Ti7Mn4CrN8 (C2/m), V(N)[0], N-rich conditions / ML-r2SCAN / formation energy E_f 2.27 eV
Al0.125Ga0.875As/ZnTe on In0.375Al0.625As(001) / ML-HSE06 with spin–orbit coupling (remark: this method failed a lab check) / conduction band offset ΔEc (positive if lower in Al0.125Ga0.875As) 0.97 eV
ThZr5Zn4PdRh (P-3m1) / ML-r2SCAN / αV/3 at 300 K 10.0 ppm/°C
a-Ta0.8La0.2O2.3/SiGe / ML-r2SCAN with hybrid band edges, after melting in r2SCAN (remark: this method failed a lab check) / conduction-band offset ΔEc (Ta0.8La0.2O2.3 minus SiGe) 1.27 eV